Surrogate-model predictions

{"formula": "film of TmMg(100) (Pm3̄m) on Ta₂Si(112) (I4/mcm)", "xc": "estimated r²SCAN+rVV10", "separation work [J m⁻²]": 3.2}
{"formula": "film of Ti₃InN(110) (Pm3̄m) on MgPd(100) (Pm3̄m)", "xc": "estimated r²SCAN+rVV10", "separation work [J m⁻²]": 4.1}
{"formula": "film of MgMoN₂(101̄2) (P6₃/mmc) on KAuO₂(011) (Pmmm)", "xc": "estimated r²SCAN+rVV10", "separation work [J m⁻²]": 0.8}
{"formula": "Cmcm CrB(010) on Cmcm CaAg(001)", "xc": "estimated r²SCAN+rVV10", "separation work [J m⁻²]": 2.2}
{"formula": "film of ZnF₂(101) (P4₂/mnm) on PbO(100) (Pbcm)", "xc": "estimated r²SCAN+rVV10", "separation work [J m⁻²]": 0.4}
{"formula": "film of Ni(111) (Fm3̄m) on YB₆(111) (Pm3̄m)", "xc": "estimated r²SCAN+rVV10", "separation work [J m⁻²]": 3.1}
{"formula": "film of Zr₅Al₃C(101̄0) (P6₃/mcm) on NiAl(110) (Pm3̄m)", "xc": "estimated r²SCAN+rVV10", "separation work [J m⁻²]": 3.2}
{"formula": "film of HgI₂(001) (P4₂/nmc) on Si₃N₄(112̄0) (P6₃/m)", "xc": "estimated r²SCAN+rVV10", "separation work [J m⁻²]": 0.5}